Estimated by a model fitted to DFT

{"compound": "monoclinic hafnium oxide", "system": "vacancy-Cu pair (v(O)–Cu(i))", "method": "surrogate HSE06 hybrid DFT", "binding energy (positive if they attract) (v_O(-1) + Cu_i(-1) → v_O–Cu_i(-2)) [eV]": 1.42}